ML estimates (not simulated directly).

InGaAs (In content 12.5%)/GaAsSb (Sb content 6.25%) heterojunction grown on GaAs(001); ML-HSE06+SOC (remark: this method failed a lab check); electron barrier from the first layer into the second 0.10 eV